These calculated values have been blurred a little, so none is exact.

Based on approximate DFT-HSE06, the segregation energy from bulk GaN for the Te-on-N substitutional defect at the interface of Al₀.₂₅Ga₀.₇₅N on (0001)-oriented GaN (sheet concentration of 2.85×10¹⁴ atoms/cm²) is estimated at about 0.0 eV.
Note on antimony substituted for germanium or silicon at the interface of Si₀.₅Ge₀.₅ grown on Si(001) (sheet concentration of 1.69×10¹⁴ atoms/cm²) (remark: the alloy is an ordered stand-in): E(Si site, bulk Si₀.₅Ge₀.₅) − E(main interface site) with approximate DFT-r2SCAN is about 0.02 eV.
Here the CBO (top layer − the bottom layer) for a BiTeCl/WSe₂ van der Waals heterostructure (remark: unreliable, as it has next to no gap) is given by approximate r²SCAN+rVV10 with HSE06 band edges as about -2.2 eV.
Checked the approximate HSE06+SOC VBO (first layer − the second layer) for the interface of MgS with Mg₀.₈₁₂₅Hg₀.₁₈₇₅S (substrate: GaAs(001)) and got about -0.51 eV.
For Ge replacing Ga or In at the interface of In₀.₅Ga₀.₅As grown on InP(001) (sheet concentration of 1.43×10¹⁴ atoms/cm²), approximate DFT-HSE06 gives the segregation energy from bulk In₀.₅Ga₀.₅As as 0.03 eV.
For the activation energy for diffusion of the Al–vacancy pair moving on the Au sublattice in fcc gold, approximate DFT-r2SCAN yields about 0.79 eV.
For Li as an interstitial at the interface of Si on Si0.75Ge0.25(001) (0.83×10¹⁴ per cm²) (remark: the alloy is an ordered stand-in), the approximate DFT-r2SCAN segregation energy from bulk Si₀.₇₅Ge₀.₂₅ is 0.05 eV.
Approximate DFT-r2SCAN | the Al–vacancy pair moving on the Ga sublattice in wurtzite gallium nitride (q=-3) | migration barrier in the (0 0 1) plane | about 2.2 eV
Property: energy of the highest-lying transition state in which the impurity atom moves; system: the P–vacancy pair moving on the Si sublattice in 3C-silicon carbide (q=+1) (remark: In r2SCAN the search met a form with two or more host atoms on other elements' sites, 3.4 eV under the path's top; The program warned of excitonic_instability at the lowest form or on the highest hop, so an electronic state may not be the lowest; At the highest saddle the closed shell isn't the lowest electronic state; If the spin changes on the way, to 2 unpaired electrons, the barrier in r2SCAN could be as low as 5.68 eV; If the spin changes on the way, to 2 unpaired electrons, the barrier in HSE06 could be as low as 6.40 eV); approximate DFT-HSE06 value: about 7.4 eV.
The approximate DFT-r2SCAN value of the energy of the highest-lying transition state in which the impurity atom moves for the Sb–vacancy pair moving on the Si sublattice in 4H-silicon carbide (q=-2, unpaired electrons: 1) is about 1.07 eV.
Evaluating the segregation energy from bulk In₀.₅Al₀.₅As for Ga replacing Al or In at the interface of In₀.₅Al₀.₅As grown on InP(001) (sheet concentration of 1.43×10¹⁴ atoms/cm²) with approximate DFT-HSE06 gives -0.10 eV.
Approximate DFT-r2SCAN | the Sc-Ta pair (Sc_Hf–Ta_Hf) in ordered Hf₀.₅Zr₀.₅O₂ (No. 7, ordered alloy structure) | pair binding energy (positive if bound) for Sc_Hf⁻¹ + Ta_Hf⁺¹ -> (Sc_Hf-Ta_Hf)⁰ | 0.3 eV
Turning to B substituting for Si in plane 4 (site 2, 4 Si neighbors) at the a-Ti₀.₅₀Si₀.₅₀/Si interface, sample 26, the approximate HSE06+SOC electron SBH shift amounts to 0.6 eV.
Approximate DFT-HSE06 partition energy in Al₀.₅Ga₀.₅As relative to GaAs for Mn in place of Al or Ga at the interface of Al0.5Ga0.5As on GaAs(001) (1.56×10¹⁴ per cm²): 0.02 eV.
Note on the Ga-vacancy pair (Ga_Mg–V_O) in B1 magnesium oxide: (+2/+1) defect level above the top of the valence band with approximate DFT-HSE06 is 2.3 eV.
At the approximate DFT-r2SCAN level, the shift of the VBO and CBO (In₀.₅Ga₀.₅P − GaAs) for the hydrogen interstitial at the interface between In₀.₅Ga₀.₅P and the GaAs(001) substrate (sheet concentration of 1.56×10¹⁴ atoms/cm²) is about 0.0 eV.
Result for Mg on Ti's site next to Nb on Ti's site in rutile TiO2 (P42/mnm) (remark: sensitive to the host's soft mode), approximate DFT-HSE06 level, pair binding energy (positive if bound) for Mg_Ti⁻² + Nb_Ti⁺¹ -> (Mg_Ti-Nb_Ti)⁻¹: about -0.15 eV.
